ML estimates for known or invented materials

With ML-r2SCAN+rVV10 with HSE06 band edges, we obtain for cubic BP(110)/cubic Cu3NbSe4(110) a valence-band offset (BP minus Cu3NbSe4) of 0.2 eV. With ML-r2SCAN+rVV10 with HSE06 band edges, we obtain for cubic PtAs2(100)/cubic LiF(100) a valence-band offset (PtAs2 minus LiF) of 4.0 eV.